Estimates from a network trained on simulations for materials that may not exist:

[ML-r2SCAN meta-GGA] Al20ScGd11O48 in F222: static dielectric constant = 14
[ML-r2SCAN meta-GGA] RbK3(O2)4 in I-4m2: static dielectric constant = 6.4
[ML-r2SCAN meta-GGA] KPdN7 in P-1: static dielectric constant = 6.0
[ML-r2SCAN and r2SCAN+rVV10] SnCu2SrSeS3 in P21/c: static dielectric constant = 12
[ML-r2SCAN meta-GGA] OsRuP4 in P2/m: static dielectric constant = 29
[ML-r2SCAN and r2SCAN+rVV10] AgCuBa2Sb2 in P-6m2: static dielectric constant = 19
[ML-r2SCAN+U and HSE06] Fe11Ti5O24 in P1: static dielectric constant = 22
[ML-r2SCAN meta-GGA] CsSrF3 in Pm-3m: static dielectric constant = 11
[ML-r2SCAN and r2SCAN+rVV10] Ga6CaTe10 in P63/m: static dielectric constant = 12
[ML-r2SCAN+U and HSE06] UNa2F6 in P-3: static dielectric constant = 10
[ML-HSE06 hybrid DFT] V4BaO11 in Cmc21: static dielectric constant = 22
[ML-r2SCAN+U and HSE06] NiV2O10N2 in P21/c: static dielectric constant = 7
[ML-r2SCAN meta-GGA] MnGe23O48 in C2: static dielectric constant = 7
[ML-r2SCAN meta-GGA] Mg2Ge3O8 in C2/m: static dielectric constant = 9
[ML-r2SCAN meta-GGA] Ga2Rb3F9 in P63/mmc: static dielectric constant = 6.2
[ML-r2SCAN and r2SCAN+rVV10] ordered Mg0.8Cd0.2S in P42/mmc: static dielectric constant = 12